Machine-learning estimates, not calculations

baddeleyite-type hafnium dioxide, iodine–lithium defect pair (I_O–Li_i) | ML-predicted HSE | binding energy of the complex (I_O^{5+} + Li_i^{+} -> (I_O-Li_i)^{6+}, positive means attraction): -0.66 eV